ML estimates for real and hypothetical materials (not calculations):

rhombohedral Fe₉Co₂Y [R-3m] was studied in ML-r2SCAN, where its elastic constant C13 equals 93 GPa.
monoclinic Zn₃Cr₄Y₂C₃ [C2/c] was studied in ML-r2SCAN, where its elastic constant C13 equals 60 GPa.